Machine-learning estimates, not calculations

crystal, theory, remark, W_sep [J m⁻²]
NdHg(100) on a Ca(110) substrate, ML-estimated r2SCAN+rVV10, -, 1.69
Ni3P(110) on a RbNdSe2(10-14) substrate, ML-estimated r2SCAN+rVV10, this method failed a lab check: work of separation, 0.93
Ti3Al(0001) on a CoAl(110) substrate, ML-estimated r2SCAN+rVV10, -, 4.39
CoAl(110) on an YSi(010) substrate, ML-estimated r2SCAN+rVV10, -, 2.5
Fd-3m LuIr2(100) on P3121 GeO2(10-11), ML-estimated r2SCAN+rVV10, this method failed a lab check: work of separation, 2.86
P6/mmm MgB2(0001) on Fm-3m Pt(111), ML-estimated r2SCAN+rVV10, -, 4.46
P63/mmc Ti3Al(0001) on Fm-3m VN(100), ML-estimated r2SCAN+rVV10, -, 3.49
CoSi2(110) on a Ta2C(0001) substrate, ML-estimated r2SCAN+rVV10, -, 4.89
Ir3Ge7(110) on a tetragonal MoO2(100) substrate, ML-estimated r2SCAN+rVV10, -, 1.02
P42/mnm IrO2(100) on P6/mmm TiB2(10-12), ML-estimated r2SCAN+rVV10, -, 4.31
RuO2(110) on a Pd3Sn(100) substrate, ML-estimated r2SCAN+rVV10, -, 1.86
MnAs(10-10) on a TaIr3(110) substrate, ML-estimated r2SCAN+rVV10, -, 3.74
Pd3Sn(111) on a NbIr3(111) substrate, ML-estimated r2SCAN+rVV10, -, 4.34
IrSi(011) on a NiGe(001) substrate, ML-estimated r2SCAN+rVV10, -, 3.55
AuZn(100) on a B6As(01-12) substrate, ML-estimated r2SCAN+rVV10, this method failed a lab check: work of separation, 2.46
KErTe2(0001) on a Ba2TiO4(001) substrate, ML-estimated r2SCAN+rVV10, -, 0.77